Surrogate-model predictions

| Crystal | Space group | Case | Method | Remark | Result |
|---|---|---|---|---|---|
| 2H-MoS2 | P63/mmc | B at a site normally held by Mo with substitutional Ag on the Mo site as its nearest neighbour | surrogate HSE06 | shallow levels aren't counted | thermodynamic 0/-1 level above the valence band 0.34 eV |
| rock-salt MgO | - | nearest-neighbor pair of substitutional strontium on the magnesium sublattice and aluminum at a magnesium site | surrogate HSE06 | shallow levels aren't counted | +1/-1 charge-state transition energy above the VBM 6.49 eV |
| α-Al2O3 | - | indium on the aluminum site next to an extra, interstitial nitrogen atom | estimated HSE06 | shallow levels aren't counted | thermodynamic 0/-1 level above the valence band 3.63 eV |
| polar orthorhombic HfO2 | - | nearest-neighbour configuration of one Be atom in place of a host Hf atom and La substituting for Hf | ML-HSE06 | shallow levels aren't counted | transition level above valence band (0/-1) 1.02 eV |
| wurtzite AlN | - | complex of an extra, interstitial Cr atom and a K_i interstitial | ML-predicted HSE06 | shallow levels aren't counted | transition level above valence band (+2/+1) 3.17 eV |
| 4H-SiC | - | molybdenum on the carbon site next to a manganese atom at an interstitial site | ML-estimated HSE06 | shallow levels aren't counted | transition level above valence band (+2/+1) 1.44 eV |
| cubic BN | - | F_N-Nb_B pair | estimated HSE06 | shallow levels aren't counted | transition level above valence band (+1/0) 3.45 eV |
| germanium | - | strontium replacing a germanium atom beside a silicon atom occupying a germanium site | ML-predicted HSE06 | shallow levels aren't counted | (-1/-2) level measured from the valence band maximum 0.56 eV |
| monoclinic ZrO2 | - | Ba in place of one Zr atom paired with N in place of one O atom | ML-HSE06 | shallow levels aren't counted | thermodynamic -1/-3 level above the valence band 2.87 eV |
| β-Ga2O3 | - | first-neighbour pair formed by Fe occupying one Ga site and one Cr atom in an interstitial position | estimated HSE06 | shallow levels aren't counted | E(+2/+1) − E_VBM 2.41 eV |
| wurtzite GaN | - | Sb_Ga-Ti_Ga pair | ML-HSE06 | shallow levels aren't counted | ε(+3/+2) above the valence band maximum 1.91 eV |
| C-type Y2O3 | - | 1NN complex of interstitial H with one Zn atom in place of a host Y atom | surrogate HSE06 | shallow levels aren't counted | thermodynamic charge transition level (+2/+1) from the valence band 0.57 eV |
| β-Si3N4 | - | Hf on Si's site next to a vacancy of Si | estimated HSE06 | shallow levels aren't counted | ε(-2/-3) − E_V 3.12 eV |
| silicon | - | single Se atom replacing Si adjacent to the Co interstitial | surrogate HSE06 | shallow levels aren't counted | +1/0 charge-state transition energy above the VBM 1.02 eV |
| α-quartz GeO2 | - | Cd on the Ge sublattice next to a single N atom replacing O | ML-HSE06 | shallow levels aren't counted | ε(0/-1) referenced to the valence band edge 2.88 eV |
| wurtzite ZnO | - | Ag substituting for Zn paired with P in place of one O atom | ML-HSE06 | shallow levels aren't counted | ε(0/-1) above the valence band maximum 1.81 eV |